Machine-learning estimates, not calculations

According to ML-predicted r²SCAN+rVV10, Fd-3m LaRh2(111) on P42/mnm V8N(100) has a work of separation of 3.38 J/m². According to ML-predicted r²SCAN+rVV10, cubic Mo3Si(111) on rhombohedral Y2C(0001) has a work of separation of 3.14 J/m². According to ML-predicted r²SCAN+rVV10, hexagonal Ru(0001) on cubic HoTl(111) has a work of separation of 3.12 J/m². At the ML-predicted r²SCAN+rVV10 level, bcc Li(100) on rhombohedral NiTiO3(10-11) (remark: this method failed a lab check: work of separation) shows a work of separation of 1.87 J/m². At the ML-predicted r²SCAN+rVV10 level, tetragonal Zr2Ni(110) on tetragonal Hf2Ge(112) shows a work of separation of 4.22 J/m². According to ML-predicted r²SCAN+rVV10, loellingite FeAs2(010) on cubic ZnS(111)A has a work of separation of 0.8 J/m². At the ML-predicted r²SCAN+rVV10 level, cubic Ca(100) on C15 ZrW2(100) shows a work of separation of 2.52 J/m². According to ML-predicted r²SCAN+rVV10, Fddd TiGe2(001) on I41/amd LuPO4(110) (remark: this method failed a lab check: work of separation) has a work of separation of 0.61 J/m². At the ML-predicted r²SCAN+rVV10 level, cubic ScSb(100) on cubic InAs(100) (remark: this method failed a lab check: work of separation) shows a work of separation of 1.23 J/m². At the ML-predicted r²SCAN+rVV10 level, Fm-3m PrH2(111) on Cmmm Nb5B6(010) shows a work of separation of 2.66 J/m². According to ML-predicted r²SCAN+rVV10, F-43m AlAs(100) on P-3m1 TiS2(0001) has a work of separation of 0.68 J/m². At the ML-predicted r²SCAN+rVV10 level, the Mg(0001)/Ta2O5(100) interface (remark: this method failed a lab check: a work of adhesion's change between two substrates) shows a work of separation of 0.88 J/m².